Properties predicted by machine learning (not simulated directly)

With ML-DFT-r2SCAN, we obtain for Ta2AgSn [F-43m] an energy of the lowest plasmon mode of 16.7 eV.